Learned estimates of DFT results for materials that may not exist (not first-principles results).

ML-DFT-r2SCAN predicts that amorphous SiO2/HfO2 with an oxide layer of Ce (remark: a learned potential made the glass; this method failed a lab check; the HfO2 is largely crystalline) has a threshold shift of -0.49 V.

ML-DFT-r2SCAN gives the (101̄4) face of Pd₃Se₂ [R32] an adsorption energy of O by r2SCAN of 2.1 eV.

an ML model of the study of a defect (r²SCAN, against HSE06's band edges) gives interstitial Cl in Ag₄CdGe₂S₇ [Cc] (remark: further charges may be stable) a defect's formation energy in mid-gap, under the growth that favours it of 1.7 eV.

ML-DFT-r2SCAN predicts that amorphous Sb60La40 oxynitride with 24% N (remark: a learned potential made the glass) has a formation energy of -2.0 eV/atom.